Learned estimates of DFT results for real and hypothetical materials.

We ran ML-r²SCAN+rVV10 on the RuAl(110)/YVO4(100) (zircon type) interface (remark: this method failed a lab check) and found that its work of separation is 1.0 J/m².

When a neutral F-site vacancy (V(F)) in Ba2F27LaMo3Sn3 in P21/c, no. 14 (fluorine chemical potential at its upper limit) is calculated with ML-r²SCAN+rVV10, the formation energy is 4.7 eV.